Within ML-r²SCAN+rVV10, the NbSe2/α-In2Se3 monolayer (octahedral In down) contact is found to have an energy per unit area to separate the interface into unrelaxed slabs of 0.24 J m⁻².

the Pt (110)/SnO monolayer contact was studied in ML-r²SCAN+rVV10, where its energy per unit area to separate the interface into unrelaxed slabs equals 2.98 J m⁻².